formula; symmetry; method; result
cubic SiC2N4(100)/orthorhombic Ca2SiO4(100) junction; -; ML-r2SCAN+rVV10 with HSE06 band edges; CBO (SiC2N4 − Ca2SiO4) -0.39 eV
Sc4INSb; Cmcm; ML-r2SCAN; minimum Drude plasma frequency over polarization directions 1.98 eV